According to ML-r2SCANh, orthorhombic FN$_2$SiY (Pcca, orthorhombic) has a high-frequency dielectric constant ε$_∞$ of 3.99. At the ML-r2SCAN level, orthorhombic ordered As$_2$Se$_{1.5}$S$_{1.5}$ (Pmc2$_1$, orthorhombic) shows an ε$_{elec}$ from r2SCAN of 14.9. According to ML-HSE06, cubic Cs$_2$F$_5$Sb (Pm$\bar{3}$, cubic) has a high-frequency dielectric constant ε$_∞$ of 2.28. At the ML-HSE06 level, AgHgAsS3 (Cc) shows a high-frequency dielectric constant ε$_∞$ of 7.41.